Note: every value here is a machine-learned estimate of the named method's result; none was calculated or measured. Some random noise has been added.

With ML-estimated r2SCAN meta-GGA, the work of separation (relaxed separated slabs minus the joined interface, per unit area, with the impurity on its preferred side) for Pb(111) on rock salt-type NaCl(110) with a sheet density of 6.4e14 C atoms per cm² where the two meet (remark: not checked against measurements) is 0.1 J/m^2.
Q: What is the ML-estimated HSE06 hybrid DFT attachment energy (one extra neutral interstitial joining a neutral cluster, positive if bound) for an extra Mn atom between lattice sites attached to a monovacancy with two Te substituted in its first shell in diamond-cubic Ge (Fd-3m)? A: 2.71 eV.
Note on Sn(100) on rock salt-type ZrN(110) with 6.2 B atoms per square nanometre trapped beneath the film (remark: not checked against measurements): film-substrate work of separation (including relaxation, with the impurity remaining on the surface where it is more stable) with ML-estimated r2SCAN meta-GGA is 1.5 J/m^2.
The ML-estimated HSE06 hybrid DFT result for the association energy (neutral defects, positive means attraction) of interstitial Cu next to interstitial Pt in rhombohedral LaAlO3 (R-3c) is 1.0 eV.
